Formula & Symmetry & Theory & Result \\
\hline
(001)-oriented C$_{14}$H$_{14}$O$_{3}$S surface & P-1 & ML-RPBE & E$_{ads}$(N) from RPBE 2.05 eV \\
(11-2)-oriented CoPtGa$_{2}$Te$_{6}$ surface & C2/m & ML-DFT (r2SCAN) & E$_{ads}$(S) from r2SCAN 0.01 eV \\
(100)-oriented Pt$_{5}$Si$_{2}$ surface & C2/c & ML-RPBE & E$_{ads}$(H) from RPBE -0.16 eV \\
(10-10)-oriented Cd$_{2}$AlSb surface & P-6m2 & ML-BEEF-vdW, on RPBE's structures & HCOO adsorption energy (BEEF-vdW) -1.68 eV \\